Ca2Y14VTe8Ir7 (R3m) by ML-r2SCAN+rVV10 → estimated band gap 0.0 eV